Compound; Space group; System; Method; Energy to exchange two nearby atoms [eV]
Rh6Pt3Sn; P2_1/m; Pt–Sn antisite pair, charge: 0; ML-DFT-r2SCAN; -0.2